1. Cu8O11 (space group C2): ML-optB86b-vdW formation energy -0.58 eV per atom
2. Na (110)/trigonal boria-type B2O3 (01−11) interface: ML-r2SCAN+rVV10 with HSE06 band edges electron barrier 1.56 eV
3. amorphous Na56W44 oxide: ML-r2SCAN+rVV10 (remark: a learned potential made the glass) formation energy -2.29 eV/atom
4. Ca3Y6Zr2Nb3Al19 (space group Cccm): ML-r²SCAN bulk modulus 83 GPa
5. Au3Ti/a-SiO2: ML-r²SCAN (remark: a learned potential made the glass; this method failed a lab check) effective work function 4.33 eV
6. monolayer WS2 on IrTe2: ML-r2SCAN+rVV10 with HSE06 band edges (remark: this method failed a lab check) electron barrier 1.10 eV
7. Sr3Te2S (space group P-3m1), interstitial Sr: ML-r2SCAN with HSE06 band edges (remark: further charges may be stable) transition level above valence band (0/-1) 2.71 eV
8. Pb4OS3 (space group P-43m): ML-r²SCAN hole mass 0.56 m_e
9. Mo (100)/PbO (100) interface: ML-r2SCAN+rVV10 (remark: this method failed a lab check) work of separation 1.22 J/m²
10. amorphous In66Ga24Ni10 oxide: ML-r2SCAN with HSE06's shift (remark: a learned potential made the glass; this method failed a lab check) estimated Tauc gap 2.24 eV
11. GaGe14As (space group F-43m): ML-r²SCAN bulk modulus 68 GPa
12. CaZrN2 (space group R-3m), (10-14) surface, from the bulk band edges: ML-r²SCAN ionization potential 3.54 eV
13. SiO2/HfO2 (amorphous, oxide dipole layer with Gd/Nd = 75/25): ML-r²SCAN (remark: a learned potential made the glass; this method failed a lab check; the HfO2 is largely crystalline) threshold shift -0.485 V
14. tin strontium oxide glass (Sr/(Sn+Sr) = 0.36): ML-r2SCAN+rVV10 (remark: a learned potential made the glass) Young's modulus 87 GPa
15. (100)-oriented Na4Au2S11 surface (space group C2): ML-r²SCAN surface energy 0.15 J/m²
16. TmCd2In3Sn2P8 (space group I-42m): ML-r²SCAN (remark: 4f levels left out) estimated band gap 1.05 eV
17. RbMg(CS3)F (space group P-62m), (10-10) surface, from the bulk band edges: ML-r²SCAN ionization potential 5.63 eV
18. LaFeSi2 (space group P21/m), Si migration by the vacancy mechanism, path: the easiest: ML-r2SCAN on a learned potential's paths migration barrier 1.37 eV
19. TaMnNb3SnB7 (space group R3m): ML-r2SCAN, from the Fermi surface mean plasma frequency 3.57 eV
20. EuAuIn4 (space group Cmcm): ML-r²SCAN plasma frequency 3.88 eV
21. GaFeCoS2O2 (space group Pmn2_1): ML-r2SCAN+U (remark: without LO-TO splitting) highest zone-center phonon frequency 595 cm⁻¹
22. a-Pr0.9B0.1O1.5/GaN heterojunction: ML-r2SCAN with hybrid band edges (remark: a learned potential made the glass; this method failed a lab check; 4f levels left out) electron barrier 1.62 eV
23. CuAu (101)/thortveitite-type Sc2Si2O7 (110) interface: ML-r2SCAN+rVV10 (remark: this method failed a lab check) work of separation 0.67 J/m²
24. In2AsP (space group P-4m2), zirconium substituting for indium: ML-r2SCAN with HSE06 band edges (remark: further charges may be stable) transition level above valence band (+1/0) 0.87 eV